## BaSn4Te5 (Immm)
ML-r²SCAN+rVV10 shifted to the HSE06 gap results
Δn (long-wavelength limit): 0.86

## Rh3H12N12O2 (P-1, no. 2)
ML-r²SCAN+rVV10 shifted to the HSE06 gap results
Δn (long-wavelength limit): 0.64